Estimates for ideal, clean interfaces

C2/m Pt3Si(11-1) on Pm-3m PrCd(110) | ML-predicted r2SCAN+rVV10 | ideal work of separation (W_sep): 3.28 J/m2
Al (111)/Cu (100) interface | ML-predicted r2SCAN+rVV10 | ideal work of separation (W_sep): 3.19 J/m2
Cmc21 Bi2SiO5(100) on P63mc GaN(11-20) | ML-predicted r2SCAN+rVV10 | ideal work of separation (W_sep): 2.67 J/m2
Ru7B3 (0001)/Nb3Pt (111) interface | ML-predicted r2SCAN+rVV10 | ideal work of separation (W_sep): 6.08 J/m2
P63/mmc V2AlC(0001) on R-3c AlF3(10-11) | ML-predicted r2SCAN+rVV10 (remark: this method failed a lab check: work of separation) | ideal work of separation (W_sep): 1.53 J/m2
ScB12 (110)/Na2Te (110) interface | ML-predicted r2SCAN+rVV10 (remark: this method failed a lab check: work of separation) | ideal work of separation (W_sep): 1.2 J/m2
YH2 (111)/Li2O (111) interface | ML-predicted r2SCAN+rVV10 (remark: this method failed a lab check: work of separation) | ideal work of separation (W_sep): 0.34 J/m2
MgF2 (110)/PtO2 (110) interface | ML-predicted r2SCAN+rVV10 | ideal work of separation (W_sep): 1.99 J/m2
P63/mmc Hf(10-11) on Fm-3m TaC(100) | ML-predicted r2SCAN+rVV10 | ideal work of separation (W_sep): 3.8 J/m2
Zr (0001)/Hf (10-11) interface | ML-predicted r2SCAN+rVV10 | ideal work of separation (W_sep): 3.84 J/m2
R32 Ni3S2(21-31) on P4mm PbTiO3(210) | ML-predicted r2SCAN+rVV10 (remark: this method failed a lab check: work of separation) | ideal work of separation (W_sep): 0.88 J/m2
PdTe2 (0001)/NiAs (10-11) interface | ML-predicted r2SCAN+rVV10 | ideal work of separation (W_sep): 1.31 J/m2
NbGe2 (0001)/InP (111)B interface | ML-predicted r2SCAN+rVV10 (remark: this method failed a lab check: work of separation) | ideal work of separation (W_sep): 1.77 J/m2
Pd2Si (10-10)/GaS (0001) interface | ML-predicted r2SCAN+rVV10 (remark: this method failed a lab check: work of separation) | ideal work of separation (W_sep): 0.75 J/m2
Cu15Si4 (100)/MnAl (001) interface | ML-predicted r2SCAN+rVV10 | ideal work of separation (W_sep): 3.5 J/m2
RuAs2 (010)/SrMnO3 (110) interface | ML-predicted r2SCAN+rVV10 | ideal work of separation (W_sep): 1.35 J/m2
I-43d Y2C3(100) on I4/mmm Pt2Si(112) | ML-predicted r2SCAN+rVV10 | ideal work of separation (W_sep): 2.62 J/m2
Ta2AlC (0001)/Ru (10-11) interface | ML-predicted r2SCAN+rVV10 | ideal work of separation (W_sep): 6.56 J/m2
R-3 Mo3Te4(10-11) on R-3m BaGeF6(01-12) | ML-predicted r2SCAN+rVV10 (remark: this method failed a lab check: work of separation) | ideal work of separation (W_sep): 0.33 J/m2
As (0001)/Pt3Si (11-1) interface | ML-predicted r2SCAN+rVV10 | ideal work of separation (W_sep): 1.48 J/m2
GaAs (100)/LiBr (100) interface | ML-predicted r2SCAN+rVV10 | ideal work of separation (W_sep): 0.46 J/m2
TaRu (110)/CaO (100) interface | ML-predicted r2SCAN+rVV10 (remark: this method failed a lab check: work of separation) | ideal work of separation (W_sep): 1.96 J/m2
I41md NbAs(001) on Immm LiC(011) | ML-predicted r2SCAN+rVV10 (remark: this method failed a lab check: work of separation) | ideal work of separation (W_sep): 2.14 J/m2
Ac (100)/Rb3AuO (110) interface | ML-predicted r2SCAN+rVV10 (remark: this method failed a lab check: work of separation) | ideal work of separation (W_sep): 1.56 J/m2
Nb (110) on a monazite-structured LaPO4 (010) substrate | ML-predicted r2SCAN+rVV10 (remark: this method failed a lab check: a work of adhesion's change between two substrates) | separation work: 0.93 J/m2
Fm-3m Li2Se(111) on F-43m InP(111)B | ML-predicted r2SCAN+rVV10 | ideal work of separation (W_sep): 0.7 J/m2
Ag (111)/TbHg (100) interface | ML-predicted r2SCAN+rVV10 | ideal work of separation (W_sep): 2.28 J/m2
Fm-3m Al(111) on Fm-3m Rh(110) | ML-predicted r2SCAN+rVV10 | ideal work of separation (W_sep): 5.37 J/m2
α-W (111)/LaNi2 (111) interface | ML-predicted r2SCAN+rVV10 | ideal work of separation (W_sep): 3.34 J/m2
IrGe (001)/MgCN2 (11-20) interface | ML-predicted r2SCAN+rVV10 (remark: this method failed a lab check: work of separation) | ideal work of separation (W_sep): 0.74 J/m2
Pd4Se (100)/LaGaO3 (100) interface | ML-predicted r2SCAN+rVV10 (remark: this method failed a lab check: work of separation) | ideal work of separation (W_sep): 1.44 J/m2
Pnma NiSi(111) on Fm-3m Al(111) | ML-predicted r2SCAN+rVV10 | ideal work of separation (W_sep): 3.08 J/m2